Surrogate-model predictions

With surrogate DFT-r2SCAN, we obtain for P(i) diffusion in hexagonal BeO (P63mc, No. 186) (wurtzite, singly negative) a migration barrier of 1.63 eV.
Calculations on F on O's site next to interstitial Ni in Si2N2O (Cmc21) with estimated DFT-HSE06 yield a binding energy Eb (energy cost of separating the pair) for Fermi level at the conduction band minimum of -0.31 eV.
With surrogate DFT-HSE06, we obtain for Mg on Hf's site next to Sn on Hf's site in HfO2 (Pca21) (remark: shallow levels aren't counted) a (0/2−) charge transition level below the CBM of 4.79 eV.
With estimated DFT-HSE06, we obtain for gallium at the molybdenum position adjacent to nitrogen at the sulfur position (Ga(Mo)–N(S)) in molybdenite (MoS2) (P63/mmc, No. 194) a binding energy Eb (energy cost of separating the pair) for neutral pair from neutral constituents of 0.35 eV.
Calculations on silicon at the indium position adjacent to strontium at the indium position (Si(In)–Sr(In)) in cubic In2O3 with surrogate DFT-HSE06 (remark: shallow levels aren't counted) yield a (2+/+) charge transition level below the CBM of 2.27 eV.
Calculations on a lithium interstitial adjacent to a manganese interstitial (Li(i)–Mn(i)) in MgO with estimated DFT-HSE06 yield a binding energy Eb (energy cost of separating the pair) for neutral pair from neutral constituents of 1.12 eV.
With ML-DFT-HSE06, we obtain for interstitial Li next to interstitial Li in diamond cubic Si (Fd-3m) a binding energy Eb (energy cost of separating the pair) for Fermi level at the conduction band minimum of -0.03 eV.
Calculations on beryllium at the calcium position adjacent to a calcium-site vacancy (Be(Ca)–V(Ca)) in cubic CaF2 (Fm-3m, No. 225) with estimated DFT-HSE06 yield a binding energy Eb (energy cost of separating the pair) for Be(Ca)′′ + V(Ca)′′ ⇌ (Be(Ca)–V(Ca))′′′′ of -0.98 eV.